Predictions of a model fitted to DFT for materials that may not exist.

[an ML model of the study of a defect (r²SCAN+rVV10, against HSE06's band edges)] Al₂ZnSrS₅ (#140), interstitial In (remark: further charges may be stable): defect's formation energy in mid-gap, under the growth that favours it = 2.19 eV
[ML-DFT-r2SCAN] glassy 49.2ZrO₂–43.9TiO₂–7Bi₂O₃ (mol%) (remark: a learned potential made the glass): static dielectric constant = 26.6
[ML-r²SCAN+rVV10] F-43m CdSe(110) on P-4m2 AlInAs2(100) [zincblende (110)] (remark: this method failed a lab check): work of separation = 1.34 J/m²
[ML-r²SCAN+rVV10] interface between Pt (001) and NaCl (001) (remark: this method failed a lab check): work of separation = 0.58 J/m²